Estimated by a model fitted to DFT

Ta5N6(0001) [P63/mcm] covered by aluminum diboride (0001) [P6/mmm]
functional: ML-r2SCAN+rVV10
work of separation: 3.5 J/m²

silver bromide (111) [Fm-3m] covered by niobium(111) [Im-3m]
functional: ML-r2SCAN+rVV10
remark: this method failed a lab check: work of separation
work of separation: 2.1 J/m²

AuZn(110) [Pm-3m] covered by Nb4O5(101) [P42/nmc]
functional: ML-r2SCAN+rVV10
work of separation: 1.7 J/m²

Pm-3m CsCl(100) on Pm-3m KZnF3(100)
functional: ML-r2SCAN+rVV10
work of separation: 0.5 J/m²

chromia(01-12) [R-3c] covered by hafnium dihydride (101) [I4/mmm]
functional: ML-r2SCAN+rVV10
remark: this method failed a lab check: work of separation
work of separation: 2.3 J/m²

AlGaN2(110) [Pmc21] [wurtzite (10-10)] covered by lutetium orthovanadate (110) [I41/amd]
functional: ML-r2SCAN+rVV10
work of separation: 1.6 J/m²

P-6m2 WC(11-20) on I4/mcm W5Si3(101)
functional: ML-r2SCAN+rVV10
work of separation: 5.5 J/m²

Hf(0001) on Ti-ended CaTiO3(010) (orthorhombic perovskite structure)
functional: ML-r2SCAN+rVV10
remark: this method failed a lab check: a work of adhesion's change between two substrates
work of separation: 2.8 J/m²

SrHg(100) [Pm-3m] covered by platinum manganese (001) [P4/mmm]
functional: ML-r2SCAN+rVV10
work of separation: 2.6 J/m²

silver aluminum selenide (101) [I-42d] covered by copper(111) [Fm-3m]
functional: ML-r2SCAN+rVV10
remark: this method failed a lab check: work of separation
work of separation: 1.4 J/m²

arsenic(0001) [R-3m] covered by titanium trialuminide (112) [I4/mmm]
functional: ML-r2SCAN+rVV10
work of separation: 1 J/m²

iron platinum (001) [P4/mmm] covered by Y2BiO2(001) [I4/mmm]
functional: ML-r2SCAN+rVV10
work of separation: 3.2 J/m²

diyttrium carbide (0001) [R-3m] covered by magnesium(10-10) [P63/mmc]
functional: ML-r2SCAN+rVV10
work of separation: 1.7 J/m²

Pnma Nb2C(100) on Pm-3m TmIn3(100)
functional: ML-r2SCAN+rVV10
work of separation: 3.1 J/m²

PrHg(110) [Pm-3m] covered by PtAl(110) [P213]
functional: ML-r2SCAN+rVV10
work of separation: 2.7 J/m²

yttrium oxyfluoride (0001) [R-3m] covered by tantalum diarsenide (20-1) [C2/m]
functional: ML-r2SCAN+rVV10
remark: this method failed a lab check: work of separation
work of separation: 0.3 J/m²

KYS2(10-14) [R-3m] covered by dysprosium(10-10) [P63/mmc]
functional: ML-r2SCAN+rVV10
remark: this method failed a lab check: work of separation
work of separation: 0.9 J/m²

KGa3(112) [I-4m2] covered by Co2Al9(001) [P21/c]
functional: ML-r2SCAN+rVV10
remark: this method failed a lab check: work of separation
work of separation: 1.8 J/m²

Cu(111) on O-ended PdCoO2(0001) (delafossite structure)
functional: ML-r2SCAN+rVV10
remark: this method has passed no lab check, and failed one on pairs that react
work of separation: 3 J/m²

potassium tantalate (110) [Pm-3m] covered by BaHfN2(001) [P4/nmm]
functional: ML-r2SCAN+rVV10
work of separation: 0.8 J/m²

calcium zirconate (001) [Pnma] covered by cadmium cyanamide (11-20) [R-3m]
functional: ML-r2SCAN+rVV10
work of separation: 1.3 J/m²

P-3m1 Ta2C(01-11) on I4/mmm Y2BiO2(101)
functional: ML-r2SCAN+rVV10
work of separation: 1.6 J/m²

Pm-3m Ni3Ge(100) on Im-3m Nb(110)
functional: ML-r2SCAN+rVV10
work of separation: 5.1 J/m²

indium monoselenide (0001) [R3m] covered by copper(110) [Fm-3m]
functional: ML-r2SCAN+rVV10
remark: this method failed a lab check: work of separation
work of separation: 0.9 J/m²